Estimates, from a fitted model

ML-estimated band gap E_g [eV]:
Ar₀.₉₅Ti₀.₀₅, 9.5
LaAgSiSe₄, 2.4
Ba₃Al₆Si₂O₁₆, 6.4
FePWO₇, 2.5
Nd₄Y₂O₉, 4.9
Sr₂Mg₀.₁Mn₀.₉Ge₂O₇, 3.5
Ca₈GdTa₃Co₂O₂₀, 2.8
hexagonal Al₀.₀₃B₀.₉₇N (P6₃mc, hexagonal), 6.4
SnV₄Se₈, 0.18
Cd₀.₉₈In₀.₀₂S, 2.5
Ca₂ScAs₀.₉₂P₀.₀₈O₆, 4.2
Li3Ga0.97Al0.03N2, 3.2
Lu₀.₉₄Sc₀.₀₆In₃S₆, 1.3
BaTb₂Fe₂S₇, 0.76
Sb₀.₀₅Tb₀.₉₅MnO₃, 1.4
RbPb₀.₇₅Sn₀.₂₅Br₃, 2.1
BaAlBS4, 4.2
La3B(SO)3, 2.7
cubic F₆Rb₂Ti (Fm-3m, cubic), 5.9
TlScP₂O₇, 5.0
MoS0.23Se1.77, 1.6
Rb₆Be₃BiI₃Cl₁₂, 3.4
Zn₄S₃Se, 3.2
La₁.₉₈Sr₀.₀₂O₂Se, 3.8
Ca₃GeBr₂O₄, 5.0
K0.9Na0.1B5ZnO9, 4.6
Ba₃Gd₂(AsS₄)₄, 2.6
LiGd3PbS6, 2.1
Sm₂Mn₀.₉Fe₀.₁CoO₆, 1.3
KCe2AgSe4 (Cmcm), 1.6
Mg₀.₂₅Cd₀.₇₅Se, 2.3
Sr4BaHf4S13, 1.9